Machine-learning estimates for possibly hypothetical materials (not simulated directly)

Within ML-r2SCAN+rVV10 with HSE06 band edges, molybdenum monocarbide (101̄0)/barium hexafluorosilicate (112̄0) (remark: this method failed a lab check) is found to have an n-type Schottky barrier of 5.1 eV. Within ML-r2SCAN, ZnZrNb₂O₈ in C2/c is found to have a bulk elastic modulus of 164 GPa. Within ML-r2SCAN, Y₄Fe₇Ge₆ in Im3̄m is found to have a plasma frequency ωp of 1.9 eV. pyrochlore Dy₂Pt₂O₇ was studied in ML-r2SCAN+U and HSE06, where its high-frequency dielectric constant equals 5.7.